Estimated by a model fitted to DFT

Calculations on Rh(111) on LiCl(110) (rock salt structure) with ML-estimated r2SCAN+rVV10 (remark: this method failed a lab check: a work of adhesion's change between two substrates) yield a work of separation of 0.7 J/m².

With ML-estimated r2SCAN+rVV10, we obtain for ScRh3(110) [Pm-3m] grown on CaSnO3(010) [Pnma] (remark: this method failed a lab check: work of separation) a work of separation of 2.7 J/m².

With ML-estimated r2SCAN+rVV10, we obtain for Pd(111) [Fm-3m] grown on Pd3B(001) [Pnma] a work of separation of 3.3 J/m².

With ML-estimated r2SCAN+rVV10, we obtain for the Pb(111)–Ni2B(101) interface (remark: this method has passed no lab check, and failed one on pairs that react) a work of separation of 2.4 J/m².

With ML-estimated r2SCAN+rVV10, we obtain for YPt2(110) [Fd-3m] grown on YTaO4(001) [P2/c] (remark: this method failed a lab check: work of separation) a work of separation of 1.5 J/m².

Calculations on Fm-3m HoS(100) on Fd-3m Fe3O4(100) with ML-estimated r2SCAN+rVV10 yield a work of separation of 2.1 J/m².

Calculations on Pm-3m KZnF3(100) on Pnma SrZrO3(101) with ML-estimated r2SCAN+rVV10 yield a work of separation of 2.3 J/m².

Calculations on TmAu(110) [Pm-3m] grown on W(100) [Pm-3n] with ML-estimated r2SCAN+rVV10 yield a work of separation of 3.6 J/m².